These calculated values have been blurred a little, so none is exact.

For reference, the approximate r2SCAN+rVV10 ideal work of separation (W_sep) for the cubic ZnSe (100)/cubic MnSe (100) interface is 0.86 J/m2.
The approximate HSE06 hybrid DFT value of the ΔE_seg (GaN bulk → interface) for the AlN/GaN(0001) heterojunction with an interfacial H interstitial (2.85×10¹⁴ atoms/cm²) is -0.10 eV.
The (2+/0) defect level above the top of the valence band obtained with approximate PBE0 for the boron-hydrogen pair (B_Be–H_i) in wurtzite beryllia is about 4.60 eV.
With exchange and correlation described by approximate HSE06 hybrid DFT, the metastable (-/2-) defect level above the top of the valence band for Lu on Hf's site next to Mg on Hf's site in monoclinic HfO2 (P21/c) (remark: the host may rearrange around Lu_Hf–Mg_Hf(-1)) is 2.72 eV.
Checked the approximate r2SCAN+rVV10 with HSE06 band edges hole barrier from PtSSe into PtSeTe for PtSeTe on PtSSe (remark: this method failed a lab check: barrier for holes) and got -1.33 eV.
This section concerns nitrogen interstitial migration in rock-salt tantalum monocarbide, whose 3D migration barrier in approximate r2SCAN meta-GGA is 1.2 eV.
Here the strongest segregation energy for Ru in hcp Co at 450 K is given by approximate r2SCAN meta-GGA as -0.27 eV.
Approximate r2SCAN+rVV10 with HSE06 band edges | Pbcn W2C(010) on P63mc AlN(10-10) (remark: this method failed a lab check: a barrier's change between two metals on one substrate) | n-SBH | about 2.84 eV
Turning to Ti on In's site next to interstitial O in bixbyite In2O3 (Ia-3), the approximate r2SCAN meta-GGA binding energy of the complex (Ti_In^• + O_i′′ → (Ti_In–O_i)′, positive if bound) amounts to about 1.26 eV.
The approximate r2SCAN+rVV10 with HSE06 band edges number for the hole barrier from WSi2N4 into PtSSe of PtSSe on WSi2N4 (remark: this method failed a lab check: barrier for holes) is about 0.3 eV.
According to approximate HSE06 hybrid DFT, the binding energy of the complex (EF at the VBM, positive if bound) for a tin-vacancy complex (SnC–VC) in cubic diamond (carbon) equals about 9.35 eV.
We consider amorphous Ti0.6Al0.4O1.8 on monolayer MoS2 (remark: a learned potential made the glass; this method failed its lab check), for which the approximate r2SCAN with hybrid band edges conduction band offset (Ti0.6Al0.4O1.8 relative to MoS2) is 0.9 eV.
For P63mc GaN(10-10) on Pmn21 Cu2HgSiSe4(110), the hole barrier from GaN into Cu2HgSiSe4 at the approximate r2SCAN+rVV10 with HSE06 band edges level of theory is about -1.22 eV.
The p-SBH obtained with approximate r2SCAN with HSE06 band edges for Ga2AsSb (110) covered by Cr3Ge (remark: this method failed its lab check) is 0.7 eV.
If approximate r2SCAN meta-GGA is used for the aluminum-boron pair (AlB–BN) in h-boron nitride (P63/mmc) (remark: B_N(+1) may not be converged), the resulting binding energy of the complex (Al_B^× + B_N^• → (Al_B–B_N)^•, positive if bound) is about 1.59 eV.
For Li migration by the interstitial mechanism in SiC (P63mc, 4H, charge +1), approximate HSE06 hybrid DFT gives the migration energy in the (0 0 1) plane as about 2.2 eV.
